These calculated values have been blurred a little, so none is exact

We ran approximate hybrid DFT (HSE06) on Al incorporated on the Zr sublattice complexed with Mg incorporated on the Zr sublattice in monoclinic ZrO2 (remark: the host may rearrange around Al_Zr–Mg_Zr(0)) and found that its pair binding energy (energy released on pairing) for neutral pair from neutral constituents is 1.07 eV.